* Ga6MoO12 (space group R-3), V_O^{0} center, at the O-rich extreme: ML-r2SCAN E_f 3.96 eV
* Si0.84375Ge0.125Sn0.03125/Si1−xSnx (x = 0.09375) heterojunction, strained to Si0.5Ge0.5 (001): ML-HSE06 with spin–orbit coupling (remark: this method failed a lab check) E_v(first layer) - E_v(second layer) -0.04 eV
* Ge/In0.125Ga0.875As0.125Sb0.875 heterojunction, strained to GaSb (001): ML-HSE06 with spin–orbit coupling (remark: this method failed a lab check) E_c(second layer) - E_c(first layer) 0.59 eV
* BaIn2Se4 (space group Fddd), Mg_In center, optimal growth conditions for forming the defect: ML-r2SCAN+rVV10 with HSE06 band edges (remark: further charges may be stable) formation energy with the Fermi level at midgap 0.29 eV
* I4/mmm Ba2SnO4(001)/P4_2/mbc PdSe(001) interface: ML-r2SCAN+rVV10 (remark: this method failed a lab check) work of separation (WoS) 0.84 J m-2
* PaVF5·2H2O (space group Imma): ML-r2SCAN+U hole effective mass 24.0 m0
* MnMoC2 (space group R-3m), (10-14) surface: ML-RPBE DFT-RPBE adsorption energy E_ads of H -0.17 eV
* FeTi2TaO8 (space group Pmma): ML-HSE06 estimated band gap E_g 3.16 eV
* GaAs/InxGa1−xP (x = 0.8125) heterojunction, strained to GaP (001): ML-HSE06 with spin–orbit coupling (remark: this method failed a lab check) E_c(second layer) - E_c(first layer) -0.28 eV
* Ti4Ta3Ir (space group Pmmm): ML-r2SCAN incompressibility 166 GPa
* Co0.54Mn0.17B0.29 metallic glass: ML-r2SCAN (remark: a learned potential made the glass; the modulus is about 15% above a fully relaxed glass's) E-modulus 196 GPa
* MgNiV4O12 (space group C2): ML-HSE06 high-frequency dielectric constant 3.71
* CaNi6Ge4 (space group P-6m2), (11-20) surface: ML-RPBE DFT-RPBE adsorption energy E_ads of H -0.64 eV
* monolayer GeS on CoSi2(111): ML-r2SCAN+rVV10 with HSE06 band edges (remark: this method failed a lab check) electron injection barrier 1.29 eV
* BeSiAs2 (space group I-42d), Al_Si center: ML-HSE06 (remark: further charges may be stable) transition level ε(0/-) measured from the VBM 0.06 eV
* CaO (space group Fm-3m), (110) surface, from the bulk band edges: ML-r2SCAN+rVV10 ionization potential 4.48 eV